{"formula": "Sr6Sn3SeO11", "sg": "P4/ncc", "case": "at 300 K", "xc": "ML-r²SCAN", "lattice thermal conductivity κl in the absence of isotopic disorder [W/(m·K)]": 1.94}
{"formula": "Ba4SnP4", "sg": "Aea2", "case": "temperature: 300", "xc": "ML-r²SCAN+rVV10", "κL (avg., isotopically pure, 300 K, r2SCAN-BTE) [W/(m·K)]": 1.15}
{"formula": "V2NpYO7", "sg": "Imma", "case": "at 300 K", "xc": "ML-r²SCAN", "lattice thermal conductivity κl in the absence of isotopic disorder [W/(m·K)]": 3.09}
{"formula": "CaMn(SO4)2", "sg": "I-4m2", "case": "at 300 K", "xc": "ML-r²SCAN+U", "lattice thermal conductivity κl in the absence of isotopic disorder [W/(m·K)]": 2.27}
{"formula": "NaLu4Si8PON16", "sg": "P1", "xc": "ML-r²SCAN", "κL (avg., isotopically pure, 300 K, r2SCAN-BTE) [W/(m·K)]": 9.1}
{"formula": "Mn2O(AsO4)", "sg": "C2/c", "case": "at 300 K", "xc": "ML-r²SCAN", "lattice thermal conductivity κl in the absence of isotopic disorder [W/(m·K)]": 3.05}
{"formula": "YTaNb2O6", "sg": "Amm2", "case": "at 300 K", "xc": "ML-r²SCAN", "lattice thermal conductivity κl in the absence of isotopic disorder [W/(m·K)]": 26.0}
{"formula": "BaMn2Sb2", "sg": "P-3m1", "case": "at 300 K", "xc": "ML-r²SCAN+rVV10", "lattice thermal conductivity κl in the absence of isotopic disorder [W/(m·K)]": 5.9}
{"formula": "Zn2Al6O5(BO3)4", "sg": "Cm", "case": "at 300 K", "xc": "ML-r²SCAN", "lattice thermal conductivity κl in the absence of isotopic disorder [W/(m·K)]": 7.6}
{"formula": "CaY2Te2Se2", "sg": "P2/m", "case": "at 300 K", "xc": "ML-r²SCAN+rVV10", "lattice thermal conductivity κl in the absence of isotopic disorder [W/(m·K)]": 4.6}
{"formula": "SrCaBe2O4", "sg": "C2", "case": "at 300 K", "xc": "ML-r²SCAN", "lattice thermal conductivity κl in the absence of isotopic disorder [W/(m·K)]": 4.3}
{"formula": "CsInTeSe", "sg": "Cc", "xc": "ML-r²SCAN+rVV10", "κL (avg., isotopically pure, 300 K, r2SCAN-BTE) [W/(m·K)]": 0.46}
{"formula": "GaO", "sg": "P63/mmc", "case": "at 300 K", "xc": "ML-r²SCAN+rVV10", "lattice thermal conductivity κl in the absence of isotopic disorder [W/(m·K)]": 47}
{"formula": "C9H18S2Te", "sg": "P21", "case": "at 300 K", "xc": "ML-r²SCAN+rVV10", "lattice thermal conductivity κl in the absence of isotopic disorder [W/(m·K)]": 1.04}
{"formula": "Ca2SeS", "sg": "R-3m", "xc": "ML-r²SCAN", "κL (avg., isotopically pure, 300 K, r2SCAN-BTE) [W/(m·K)]": 10.2}
{"formula": "Hg2MgZnTe4", "sg": "I-42m", "xc": "ML-r²SCAN", "κL (avg., isotopically pure, 300 K, r2SCAN-BTE) [W/(m·K)]": 1.10}